Estimated by a model fitted to DFT

ML-estimated hybrid DFT (HSE06) gives vanadium migration by the interstitial mechanism in ZrO2 in P42/nmc (tetragonal, charge +5) a migration barrier of 2.5 eV. ML-estimated HSE06 predicts that Ge at a site normally held by Si adjacent to substitutional P on the N site in beta-Si3N4 has a fixed-charge binding energy for Ge_Si(-2) + P_N(0) → Ge_Si–P_N(-2) of 1.12 eV. ML-HSE06 predicts that N atom at an interstitial site carrying total charge -1 in 3C-SiC has a rate-limiting migration barrier of 2.43 eV. estimated HSE06 gives the La_Hf-Co_i complex in monoclinic HfO2 a binding energy for all-neutral constituents of 3.87 eV. ML-estimated r2SCAN predicts that Cd_Si + V_Si complex [0] in Si (diamond-cubic) has a migration enthalpy of 1.87 eV. ML-estimated r2SCAN gives the +3 state of F on the As site paired with a As vacancy in zinc-blende GaAs a migration barrier of 2.25 eV. ML-r2SCAN gives vacancy-assisted Fe on Ge sites (with V_Ge) [0] in germanium a hopping barrier for long-range diffusion of 0.92 eV. ML-estimated HSE06 gives a complex of C substituting for O and an I_O substitution in alpha-Al2O3 in R-3c a binding energy (positive if they attract) (C_O(0) + I_O(+1) → C_O–I_O(+1)) of 1.44 eV.